hexagonal Te₂Ta₄N₃ (P-6m2, hexagonal) | ML-HSEsol | predicted E_gap: 0.00 eV
rhombohedral K₃Y₃HfSe₈ (R-3m, rhombohedral) | ML-HSE | predicted E_gap: 2.40 eV
tetragonal Cu₂SnPS₄F (I-4, tetragonal) | ML-HSE | predicted E_gap: 2.01 eV
CsSrCuBr4 (P21/m) | ML-HSE | predicted E_gap: 3.95 eV
cubic samarium dititanate (Fd-3m, cubic) | ML-HSE (remark: 4f levels left out) | predicted E_gap: 4.55 eV
trigonal Rb₂CuVBr₆ (P-3m1, trigonal) | ML-HSE | predicted E_gap: 1.10 eV
hexagonal Ba₂MgSiF₂ (P6₃/mmc, hexagonal) | ML-HSE | predicted E_gap: 0.91 eV
trigonal Na₂HfSiO₅ (P-3, trigonal) | ML-GW (G0W0@r2SCAN) | predicted E_gap: 7.11 eV